Surrogate-model predictions

ML-r2SCAN+rVV10 gives magnesium silicon nitride (100) with a MgAu (100) overlayer (remark: this method failed a lab check: work of separation) a work of separation of 1.79 J/m².
ML-r2SCAN+rVV10 gives PdCoO2 (0001) with a SmRh (111) overlayer a work of separation of 4.62 J/m².
ML-r2SCAN+rVV10 predicts that Fm-3m Ir(110) on I4/mmm Mn3Ga(001) has a work of separation of 5.17 J/m².
ML-r2SCAN+rVV10 predicts that the rhodium (111)–Li-terminated lithium aluminate (101) interface (remark: this method failed a lab check: a work of adhesion's change between two substrates) has a work of separation of 0.8 J/m².
ML-r2SCAN+rVV10 predicts that PdGa (111) with a platinum (111) overlayer has a work of separation of 3.27 J/m².
ML-r2SCAN+rVV10 gives copper tungsten sulfide (001) with a calcium titanate (010) overlayer a work of separation of 0.49 J/m².
ML-r2SCAN+rVV10 predicts that copper disulfide (100) with a LuIr2 (100) overlayer has a work of separation of 3.38 J/m².
ML-r2SCAN+rVV10 gives hexaindium heptasulfide (101) with an iron platinum (001) overlayer (remark: this method failed a lab check: work of separation) a work of separation of 2.77 J/m².
ML-r2SCAN+rVV10 predicts that Pm-3m TaIr3(111) on P63/mmc WSe2(0001) (remark: this method failed a lab check: work of separation) has a work of separation of 1.37 J/m².
ML-r2SCAN+rVV10 predicts that xenon (100) with a titanium monoselenide (10-10) overlayer (remark: this method failed a lab check: work of separation) has a work of separation of 0.14 J/m².
ML-r2SCAN+rVV10 gives R-3 Mo3Te4(10-11) on Fm-3m Pb(100) a work of separation of 0.7 J/m².
ML-r2SCAN+rVV10 gives disilicon dinitride oxide (110) with a nickel monoaluminide (110) overlayer (remark: this method failed a lab check: work of separation) a work of separation of 1.72 J/m².